Machine-learning estimates, not calculations

anatase TiO2, F_O-Mg_Ti pair
functional: estimated HSE06
remark: shallow levels aren't counted
transition level above valence band (+1/-1): 1.1 eV

β-Ga2O3 [C2/m], substitutional F on the O site adjacent to a single Te atom replacing O
functional: estimated HSE06
remark: shallow levels aren't counted
(+3/+1) level measured from the valence band maximum: 1.27 eV

monoclinic HfO2, Co_i defect adjacent to the K_Hf substitutional defect
functional: estimated HSE06
remark: shallow levels aren't counted
position of the -1/-2 level above the VBM: 3.56 eV

alpha-quartz SiO2, Re_Si substitutional defect directly beside an extra F atom between lattice sites
functional: surrogate HSE06
remark: shallow levels aren't counted
position of the +2/+1 level above the VBM: 1.31 eV

bulk 2H-WS2, F on the S site next to a missing W atom
functional: estimated HSE06
remark: shallow levels aren't counted
position of the 0/-1 level above the VBM: 0.3 eV

wurtzite GaN [P63mc], substitutional Hf on the Ga site paired with the Na-on-Ga substitution at nearest-neighbour distance
functional: estimated HSE06
remark: shallow levels aren't counted
+1/0 ionization level above the VBM: 0.21 eV

wurtzite AlN, Be substituting for Al as a nearest neighbour of La occupying one Al site
functional: ML-predicted HSE06
remark: shallow levels aren't counted
ε(0/-1) above the valence band maximum: 1.43 eV

monoclinic ZrO2, Be on Zr's site next to interstitial N
functional: ML-predicted HSE06
remark: shallow levels aren't counted
thermodynamic charge transition level (-3/-4) from the valence band: 4.25 eV